Estimated by a model fitted to DFT

Task: estimate the ML-HSE06 result for the nearest-neighbour pair of Ba on the Zr sublattice and an extra Fe atom between lattice sites in monoclinic ZrO2 (space group P21/c) (remark: shallow levels aren't counted).
Answer: +1/0 ionization level above the VBM 2.15 eV